The neutral S vacancy (V(S)) in S4Sc5Si in No. 87 was studied in ML-DFT (r2SCAN), where its change in net magnetic moment per vacancy equals 0.00 μB.
A neutral S vacancy in Ra4AgSnS3 in P4/nmm was studied in ML-DFT (r2SCAN), where its change in net magnetic moment per vacancy equals 0.00 μB.
The neutral Ge vacancy (V(Ge)) in GeO in No. 225 was studied in ML-r²SCAN+rVV10, where its change in net magnetic moment per vacancy equals 0.00 μB.
Within ML-DFT (r2SCAN), the neutral Te vacancy (V(Te)) in BiScTe3 in No. 62 is found to have a change in net magnetic moment per vacancy of 0.00 μB.
The neutral O vacancy (V(O)) in OSc3Te in No. 11 was studied in ML-DFT (r2SCAN), where its change in net magnetic moment per vacancy equals 0.01 μB.
Within ML-DFT (r2SCAN), the neutral Mn vacancy (V(Mn)) in GeLaMn in No. 62 is found to have a change in net magnetic moment per vacancy of 3.96 μB.
Within ML-DFT (r2SCAN), a neutral N vacancy in Ga8As7N in F-43m is found to have a change in net magnetic moment per vacancy of -0.01 μB.
Within ML-r²SCAN+rVV10, the neutral Sr vacancy (V(Sr)) in C8S35Se5Sr8Zr24 in No. 63 is found to have a change in net magnetic moment per vacancy of 0.00 μB.
The neutral Se vacancy (V(Se)) in AgCaGaMgS2Se2 in No. 4 was studied in ML-r²SCAN+rVV10, where its change in net magnetic moment per vacancy equals 0.00 μB.
Within ML-r²SCAN+rVV10, the neutral Ca vacancy (V(Ca)) in CaNiTe4 in No. 13 is found to have a change in net magnetic moment per vacancy of 0.00 μB.
Within ML-DFT (r2SCAN), the neutral O vacancy (V(O)) in BaO6P4 in No. 123 is found to have a change in net magnetic moment per vacancy of 0.00 μB.
Within ML-DFT (r2SCAN), a neutral Pb vacancy in V4OPb in I41md is found to have a change in net magnetic moment per vacancy of 0.02 μB.
The neutral Al vacancy (V(Al)) in Al7B14MnOs16Si2 in No. 119 was studied in ML-DFT (r2SCAN), where its change in net magnetic moment per vacancy equals 0.01 μB.
Within ML-DFT (r2SCAN), the neutral O vacancy (V(O)) in AlO6SiTiTl in No. 88 is found to have a change in net magnetic moment per vacancy of 0.00 μB.
Within ML-DFT (r2SCAN), the neutral Te vacancy (V(Te)) in Bi2PbTe4 in No. 97 is found to have a change in net magnetic moment per vacancy of 0.00 μB.
A neutral Mn vacancy in MnCuBe2 in Ibca was studied in ML-DFT (r2SCAN), where its change in net magnetic moment per vacancy equals 3.35 μB.
The neutral Se vacancy (V(Se)) in CuScSe4Zr in No. 10 was studied in ML-DFT (r2SCAN), where its change in net magnetic moment per vacancy equals 0.00 μB.
The neutral O vacancy (V(O)) in Ge4In3O34Sb3Sn7 in No. 102 was studied in ML-r²SCAN+U, where its change in net magnetic moment per vacancy equals 0.00 μB.
The neutral O vacancy (V(O)) in Ga11NO15 in No. 1 was studied in ML-DFT (r2SCAN), where its change in net magnetic moment per vacancy equals 0.00 μB.
The neutral N vacancy (V(N)) in Co3InN in No. 221 was studied in ML-DFT (r2SCAN), where its change in net magnetic moment per vacancy equals -0.25 μB.
The neutral Te vacancy (V(Te)) in SiTe4Tl2Zn in No. 121 was studied in ML-r²SCAN+rVV10, where its change in net magnetic moment per vacancy equals 0.00 μB.
The neutral N vacancy (V(N)) in HfN4Y3 in No. 166 was studied in ML-DFT (r2SCAN), where its change in net magnetic moment per vacancy equals 0.00 μB.
Within ML-DFT (r2SCAN), a neutral C vacancy in PrPtC2 in Cc (remark: 4f moments left out) is found to have a change in net magnetic moment per vacancy of 0.00 μB.
The neutral O vacancy (V(O)) in AlLa8O24Ru4Ti3 in No. 2 was studied in ML-DFT (r2SCAN), where its change in net magnetic moment per vacancy equals -0.01 μB.
Within ML-DFT (r2SCAN), the neutral N vacancy (V(N)) in AlHf2N2Y in No. 194 is found to have a change in net magnetic moment per vacancy of 0.00 μB.
Within ML-r²SCAN+rVV10, a neutral Se vacancy in K6Sn2Se7 in C2/c is found to have a change in net magnetic moment per vacancy of 0.00 μB.
Within ML-r²SCAN+rVV10, a neutral Te vacancy in Mg3ZnTe4 in P-43m is found to have a change in net magnetic moment per vacancy of 0.00 μB.
The neutral N vacancy (V(N)) in Mg7N8 in No. 2 was studied in ML-DFT (r2SCAN), where its change in net magnetic moment per vacancy equals 0.94 μB.
The neutral S vacancy (V(S)) in BaS3Ti in No. 221 was studied in ML-DFT (r2SCAN), where its change in net magnetic moment per vacancy equals 0.01 μB.
The neutral N vacancy (V(N)) in AlInN2 in No. 33 was studied in ML-DFT (r2SCAN), where its change in net magnetic moment per vacancy equals 0.02 μB.
Within ML-DFT (r2SCAN), the neutral Pt vacancy (V(Pt)) in Au2Pt in No. 74 is found to have a change in net magnetic moment per vacancy of 0.00 μB.